Surrogate-model predictions

* TiO2 (P42/mnm), -6 state of Be on the Ti site paired with a Ti vacancy, rutile: estimated HSE06 migration enthalpy 1.44 eV
* ZnS, Ti_Zn-V_Zn pair carrying total charge -1, zinc-blende: ML-predicted r2SCAN rate-limiting migration barrier 1.49 eV
* bixbyite In2O3, nearest-neighbour configuration of interstitial K and the In vacancy: surrogate HSE06 binding energy (positive if they attract) (between neutral defects) 1.93 eV
* GaSb (F-43m), Y migration by the vacancy mechanism, zinc-blende, on Ga's site, paired with a vacancy of Ga, charge -3: ML-r2SCAN migration enthalpy 2.04 eV
* β-Si3N4, C_i defect and the B_Si substitutional defect on neighbouring sites: surrogate HSE06 (remark: shallow levels aren't counted) -2/-3 thermodynamic level (from VBM) 4.69 eV
* 4H-SiC (P63mc), nearest-neighbor pair of substitutional Zn on the C sublattice and Sc on the Si site: ML-HSE06 (remark: shallow levels aren't counted) energy of the +1/0 transition above the valence band top 0.78 eV
* HfSiO4 (hafnium silicate) (I4_1/amd), interstitial vanadium diffusion, zircon-type, +5 charge state: ML-DFT-HSE06 migration barrier 1.16 eV
* α-Al2O3, nearest-neighbor pair of substitutional Sn on the Al sublattice and a F_O substitution: ML-HSE06 binding energy associated with F_O(-1) + Sn_Al(-1) + 2 e⁻ → F_O–Sn_Al(-4) 2.16 eV
* rhombohedral LaAlO3, Si occupying one La site adjacent to N occupying one O site: ML-predicted HSE06 (remark: shallow levels aren't counted) transition level above valence band (0/-2) 4.75 eV
* monoclinic HfO2 (P21/c), Cu substituting for Hf immediately neighbouring a single C atom replacing O: ML-predicted HSE06 fixed-charge binding energy for C_O(+2) + Cu_Hf(-2) → C_O–Cu_Hf(0) 4.15 eV
* InGaAs2 (P-4m2), Ru on interstitial sites carrying total charge 0, ordered zinc-blende: surrogate HSE06 long-range migration barrier 0.63 eV
* monoclinic ZrO2, Si substituting for Zr adjacent to the Ga-on-O substitution: surrogate HSE06 (remark: shallow levels aren't counted) transition level below conduction band (+1/0) 2.02 eV
* orthorhombic Si2N2O, Ga on Si's site next to a vacancy of N: ML-estimated HSE06 (remark: shallow levels aren't counted) E(0/-1) − E_VBM 4.16 eV
* 2H-WSe2, one Li atom in an interstitial position and the Li-on-W substitution on neighbouring sites: ML-estimated HSE06 (remark: shallow levels aren't counted) (-2/-3) level measured from the valence band maximum 1.09 eV
* LiTaO3 (R3c), Al migration by the interstitial mechanism, rhombohedral, charge +1: estimated r2SCAN activation energy for migration 1.47 eV
* wurtzite AlN, substitutional Te on the N sublattice next to Ti on the Al site: ML-estimated HSE06 binding energy (attraction positive) for Te_N(+1) + Ti_Al(+1) → Te_N–Ti_Al(+2) -0.12 eV
* wurtzite GaN, Re on Ga's site next to Zn on Ga's site: ML-estimated HSE06 binding energy at E_F = mid-gap 1.06 eV
* TiC, Ti-site F with an adjacent Ti vacancy, rock-salt: ML-r2SCAN migration barrier 4.93 eV
* InGaZnO4 (P2/m), N_O substitutional defect as a nearest neighbour of Y on the In sublattice, an ordered alloy: surrogate HSE06 binding energy (positive if they attract) (N_O(+5) + Y_In(0) → N_O–Y_In(+5)) -0.25 eV
* hexagonal La2O3 (P-3m1), nearest-neighbor pair of Zr replacing a La atom and substitutional Sn on the La sublattice: ML-predicted HSE06 (remark: shallow levels aren't counted) transition level above valence band (-2/-4) 4.93 eV
* fluorite CeO2, 1NN complex of substitutional C on the O site with Ta on the Ce sublattice: estimated HSE06 binding energy (positive if they attract) (Fermi level at mid-gap) 0.41 eV
* alpha-SnO (P4/nmm), Zr-on-Sn substitution immediately neighbouring the Sn monovacancy: surrogate HSE06 (remark: shallow levels aren't counted) -1/-2 level relative to the VBM 0.17 eV
* Ge (Fd-3m), Fe migration by the vacancy mechanism, diamond-cubic, on Ge's site, paired with a vacancy of Ge, charge +3: surrogate r2SCAN migration barrier 1.15 eV
* h-BN (P63/mmc), Lu on B's site next to Ni on B's site: ML-predicted HSE06 neutral-state association energy 0.91 eV